Estimated by a model fitted to DFT

{"formula": "wurtzite AlN", "case": "vanadium at an interstitial site neighboring a Zn-for-Al substitution", "xc": "surrogate HSE", "binding energy (positive if they attract) (between neutral defects) [eV]": 4.36}
{"formula": "β-Ga2O3", "sg": "C2/m", "case": "one Li atom in an interstitial position in the first coordination shell of a vacancy on the O sublattice", "xc": "estimated HSE06", "remark": "shallow levels aren't counted", "energy of the +3/+1 transition below the conduction band bottom [eV]": 1.79}
{"formula": "θ-Al2O3", "case": "interstitial N atom next to the Ga-on-Al substitution", "xc": "surrogate HSE06", "remark": "shallow levels aren't counted", "transition level above valence band (+2/+1) [eV]": 0.86}
{"formula": "fluorite CeO2", "case": "nearest-neighbor pair of interstitial Cu and a V_O vacancy", "xc": "estimated HSE06", "fixed-charge binding energy for v_O(+2) + Cu_i(+2) → v_O–Cu_i(+4) [eV]": -0.17}
{"formula": "MgO", "sg": "Fm-3m", "case": "Au migration by the interstitial mechanism, rock-salt, charge +3", "xc": "ML-estimated r2SCAN", "kinetic barrier to long-range diffusion [eV]": 1.93}
{"formula": "ZnSe", "sg": "F-43m", "case": "interstitial Fe diffusion, zinc-blende, charge 0", "xc": "ML-r2SCAN", "energy barrier for diffusion (excluding formation) [eV]": 0.53}
{"formula": "monoclinic ZrO2", "case": "substitutional beryllium on the zirconium sublattice paired with an oxygen vacancy", "xc": "ML-HSE06", "Fermi-level-dependent binding energy at the conduction band's bottom [eV]": 0.01}
{"formula": "Si2N2O", "sg": "Cmc21", "case": "complex of oxygen in place of one nitrogen atom and yttrium on the silicon site", "xc": "ML-HSE06", "reaction energy gain for O_N(+1) + Y_Si(0) → O_N–Y_Si(+1) [eV]": 1.42}
{"formula": "hexagonal La2O3", "case": "nearest-neighbor pair of a sodium atom at an interstitial site and substitutional selenium on the oxygen sublattice", "xc": "surrogate HSE06", "binding energy (positive if they attract) (Se_O(+6) + Na_i(+1) → Se_O–Na_i(+7)) [eV]": -0.5}
{"formula": "silicon", "case": "1NN complex of the B-on-Si substitution with the K interstitial", "xc": "estimated HSE06", "binding energy (positive if they attract) (B_Si(-1) + K_i(+1) → B_Si–K_i(0)) [eV]": 0.35}
{"formula": "zinc-blende GaP", "case": "Na on Ga's site next to Si on Ga's site", "xc": "ML-predicted HSE06", "binding energy, neutral complex from neutral partners [eV]": 2.65}
{"formula": "4H-SiC", "case": "Si vacancy paired with a Fe_i interstitial", "xc": "ML-HSE06", "remark": "shallow levels aren't counted", "transition level for +1/0 relative to the VBM [eV]": 0.88}
{"formula": "tetragonal rutile SnO2", "case": "nearest-neighbor pair of a Ni interstitial and a Sb atom occupying a Sn site", "xc": "ML-HSE06", "binding energy (positive if they attract) (Sb_Sn(+1) + Ni_i(+1) → Sb_Sn–Ni_i(+2)) [eV]": -0.43}
{"formula": "monoclinic HfO2", "sg": "P21/c", "case": "Cd_Hf substitution next to niobium substituting for hafnium", "xc": "ML-HSE06", "charge-conserving binding energy for Cd_Hf(-2) + Nb_Hf(-1) → Cd_Hf–Nb_Hf(-3) [eV]": -0.31}
{"formula": "rhombohedral LaAlO3", "case": "Si_La-Y_Al complex", "xc": "surrogate HSE06", "charge-neutral pair binding energy [eV]": 0.52}
{"formula": "CaF2", "sg": "Fm-3m", "case": "O_i defect and the Ca vacancy on neighbouring sites", "xc": "ML-predicted HSE06", "binding energy of the pair in charge state 0 [eV]": 2.63}
{"formula": "rutile (TiO2)", "case": "W on the Ti site next to a Li atom at an interstitial site", "xc": "surrogate HSE06", "remark": "shallow levels aren't counted", "ε(+2/+1) above the valence band maximum [eV]": 3.02}
{"formula": "zircon, ZrSiO4", "case": "P on the Si sublattice and interstitial Cu on neighbouring sites", "xc": "estimated HSE06", "binding energy (positive if they attract) (P_Si(+1) + Cu_i(-1) → P_Si–Cu_i(0)) [eV]": 1.37}
{"formula": "InGaZnO4", "sg": "P2/m", "case": "nearest-neighbour configuration of Ta on the Zn sublattice and substitutional W on the In site, an ordered alloy", "xc": "ML-estimated HSE06", "remark": "shallow levels aren't counted", "+4/+3 level, VBM-referenced [eV]": 2.19}
{"formula": "Sc2O3", "sg": "Ia-3", "case": "interstitial Pd diffusion, bixbyite, charge +3", "xc": "ML-r2SCAN", "energy barrier for diffusion (excluding formation) [eV]": 2.01}
{"formula": "zinc-blende GaAs", "case": "Fe on Ga's site next to S on As's site", "xc": "surrogate HSE06", "binding energy, neutral complex from neutral partners [eV]": 1.54}
{"formula": "2H-WSe2", "case": "nearest-neighbor pair of F at a Se site and F in place of one Se atom", "xc": "surrogate HSE06", "binding energy of the pair in charge state +2 [eV]": 0.36}
{"formula": "hafnon, HfSiO4", "case": "nearest-neighbor pair of a carbon atom at an interstitial site and silicon on the hafnium site", "xc": "ML-estimated HSE06", "binding energy (positive if they attract) (Fermi level at mid-gap) [eV]": 2.79}
{"formula": "α-quartz SiO2", "case": "Be interstitial next to As at a site normally held by Si", "xc": "ML-HSE06", "remark": "shallow levels aren't counted", "ε(+3/+1) referenced to the valence band edge [eV]": 1.19}
{"formula": "diamond-cubic Ge", "sg": "Fd-3m", "case": "Si at a Ge site next to an extra, interstitial N atom", "xc": "ML-estimated HSE06", "binding energy associated with Si_Ge(0) + N_i(+1) → Si_Ge–N_i(+1) [eV]": 0.5}
{"formula": "cubic BN", "case": "complex of Al replacing a B atom and interstitial Na", "xc": "ML-HSE06", "remark": "shallow levels aren't counted", "+1/0 level relative to the VBM [eV]": 5.47}
{"formula": "HfZrO4", "sg": "Pc", "case": "Li_Zr-V_Hf complex, an ordered alloy", "xc": "estimated HSE06", "binding energy (attraction positive) for Li_Zr(-3) + v_Hf(-4) → Li_Zr–v_Hf(-7) [eV]": -1.28}
{"formula": "diamond (C)", "case": "S at a C site paired with a Be interstitial", "xc": "ML-HSE06", "remark": "shallow levels aren't counted", "position of the +1/0 level above the VBM [eV]": 3.38}
{"formula": "bromellite (BeO)", "case": "Li interstitial paired with La occupying one Be site at nearest-neighbour distance", "xc": "ML-predicted HSE06", "remark": "shallow levels aren't counted", "+2/0 thermodynamic level (from VBM) [eV]": 6.7}
{"formula": "wurtzite GaN", "case": "first-neighbour pair formed by an interstitial O atom and As at a site normally held by N", "xc": "ML-HSE06", "charge-conserving binding energy for As_N(+1) + O_i(0) → As_N–O_i(+1) [eV]": 0.67}
{"formula": "wurtzite ZnO", "case": "Cu interstitial beside Ca at a Zn site", "xc": "surrogate HSE06", "complex binding energy, Ca_Zn(0) + Cu_i(+2) → Ca_Zn–Cu_i(+2) [eV]": 0.14}
{"formula": "rutile GeO2", "sg": "P42/mnm", "case": "V_O defect in the first coordination shell of Be occupying one Ge site", "xc": "surrogate HSE06", "remark": "shallow levels aren't counted", "(+2/+1) level measured from the valence band maximum [eV]": 0.3}